ML-HSE06 gives ordered BaTiGe0.5Si0.5O5 (C2) a density of 4.86 g/cm³.